Learned estimates of DFT results for real and hypothetical materials (not first-principles results).

1. SrAg2SiS4 [I222], P substitutional on Si (P_Si), in the growth that favours it most: ML-r2SCAN with HSE06 band edges (remark: further charges may be stable) defect formation energy at mid-gap 1.10 eV
2. Sc4Hf3O12 [P-1], interstitial Hf (Hf_i), in the growth that favours it most: ML-r2SCAN with HSE06 band edges (remark: further charges may be stable) defect formation energy at mid-gap -0.82 eV
3. yttrium fluoride (YF3) [Pnma], Ca substitutional on Y (Ca_Y), in the growth that favours it most: ML-r2SCAN with HSE06 band edges (remark: further charges may be stable) defect formation energy at mid-gap -1.91 eV
4. strontium scandate (SrSc2O4) [C2/c], Sc vacancy (V_Sc), in the growth that favours it most: ML-r2SCAN with HSE06 band edges (remark: further charges may be stable) defect formation energy at mid-gap 1.30 eV
5. SrGaTaO5 [C2/c], La substitutional on Sr (La_Sr), in the growth that favours it most: ML-r2SCAN with HSE06 band edges (remark: further charges may be stable) defect formation energy at mid-gap -0.87 eV
6. SrAu2SnSe4 [I222], vanadium substitutional on Sn, in the growth that favours it most: ML-r2SCAN+rVV10 with HSE06 band edges (remark: further charges may be stable) defect formation energy at mid-gap 0.50 eV
7. Mg6Se5S [C2/m], Nb substitutional on Mg (Nb_Mg), in the growth that favours it most: ML-r2SCAN with HSE06 band edges (remark: further charges may be stable) defect formation energy at mid-gap 0.57 eV
8. LaTiVO6 [P3], Mn substitutional on Ti (Mn_Ti): an ML model of the study of a defect (r2SCAN, against HSE06's band edges) (remark: further charges may be stable) energy of formation of the defect with the Fermi energy at the gap centre, in the growth limit that favours it 0.01 eV
9. Cu2HgSnTeSe3 [Cm], interstitial H (H_i): an ML model of the study of a defect (r2SCAN+rVV10, against HSE06's band edges) (remark: further charges may be stable) energy of formation of the defect with the Fermi energy at the gap centre, in the growth limit that favours it 1.31 eV
10. zinc carbonate (ZnCO3) [R-3c], F substitutional on O (F_O), in the growth that favours it most: ML-r2SCAN with HSE06 band edges (remark: further charges may be stable) defect formation energy at mid-gap 1.84 eV
11. silver gallium selenide (AgGaSe2) [Cc], Ag vacancy (V_Ag), in the growth that favours it most: ML-r2SCAN with HSE06 band edges (remark: further charges may be stable) defect formation energy at mid-gap 0.00 eV
12. KYMgCdSeS3 [R3m], P on S's site: an ML model of the study of a defect (r2SCAN+rVV10, against HSE06's band edges, with one trapped carrier's self-interaction removed) (remark: further charges may be stable) energy of formation of the defect with the Fermi energy at the gap centre, in the growth limit that favours it 1.04 eV
13. Cs2ZnSiSe4 [Pmn21], antisite Si on the Cs sublattice (Si_Cs), in the growth that favours it most: ML-r2SCAN with HSE06 band edges (remark: further charges may be stable) defect formation energy at mid-gap 2.36 eV
14. InGaAlSb3 [Imm2], Ge substitutional on Sb (Ge_Sb), in the growth that favours it most: ML-r2SCAN+rVV10 with HSE06 band edges (remark: further charges may be stable) defect formation energy at mid-gap 0.12 eV
15. TaBO4 [I41/amd], interstitial H: an ML model of the study of a defect (r2SCAN, against HSE06's band edges, with one trapped carrier's self-interaction removed) (remark: further charges may be stable) energy of formation of the defect with the Fermi energy at the gap centre, in the growth limit that favours it 1.30 eV
16. tristrontium tungstate (Sr3WO6) [R-3], W vacancy (V_W), in the growth that favours it most: ML-r2SCAN with HSE06 band edges (remark: further charges may be stable) defect formation energy at mid-gap 7.29 eV